ML-HSE06 gives BaSnTe2 (P21/c) an estimated least direct gap of 1.80 eV.
ML-r2SCAN predicts that W3Rh7 (C2/m) has a Debye temperature of 453 K.
ML-r2SCAN shifted to the HSE06 gap predicts that NaGdCuO3 (C2/m) has a birefringence at 589 nm of 0.63.
ML-r2SCAN shifted to the HSE06 gap predicts that BaRuO4 (P2/c) has an onset of direct absorption at 1 per μm of 2.09 eV.
ML-r2SCAN predicts that BaPt2InGe (P4/nmm) has a cohesive energy with spin-orbit coupling of 4.45 eV/atom.
ML-r2SCAN+rVV10 gives CuPd(110) on CaO(001) (rock salt structure) (remark: this method failed a lab check) a contact angle of 116 degrees.
ML-r2SCAN+rVV10 gives SrAuZnBi2 (I-4m2) a sunlight absorbed by an opaque piece of 47.4 %.
ML-r2SCAN predicts that Zr6Te8BrNO34F10 (P-1) has a Young's modulus of 52 GPa.
ML-r2SCAN shifted to the HSE06 gap predicts that Th2SnTe3O13 (P-1) has a refractive index at 589 nm of 2.14.
ML-HSE06+D3 predicts that Si5W2S13 (P312) has a density of 3.71 g/cm³.
ML-r2SCAN predicts that NiTeS (Pmn21) has a density of 6.10 g/cm³.
ML-r2SCAN predicts that ZnMnGa (P63/mmc) has a states at Fermi level of 0.325 per eV per atom.
ML-r2SCAN predicts that Cd2Ge7O16 (Cmcm) (at 300 K) has a median speed (heat carriers) of 2.79 km/s.
ML-r2SCAN gives Al9V6Zn15Ni26 (I4/mmm) an interband ε2 (1.25 eV) of 29.4.
ML-r2SCAN gives SrAg2SiSeS3 (P1) a volume of 22.8 Å³ per atom.
ML-r2SCAN predicts that NaPaOS2 (Cmcm) has an estimated least direct gap slope with log volume of 0.80 eV.